Estimates, from a fitted model

yeah Bi2Te1.3S1.7 has an ML-estimated E_g of 0.18 eV
yeah Ga9AgTe14 (gallium silver telluride) has an ML-estimated E_g of 0.93 eV
yeah Ga3.88Al0.12Cu2Te7 (gallium aluminum copper telluride) has an ML-estimated E_g of 1.66 eV
yeah B12Ga has an ML-estimated E_g of 1.98 eV
yeah KYO2 (potassium yttrium oxide) has an ML-estimated E_g of 6.02 eV
yeah Cs2BeCl4 (cesium beryllium chloride) has an ML-estimated E_g of 8.08 eV
yeah In0.1Ga0.9Sb0.1P0.9 has an ML-estimated E_g of 0.15 eV
yeah Ba2Ca0.04Mn1.96Sb2O has an ML-estimated E_g of 0.49 eV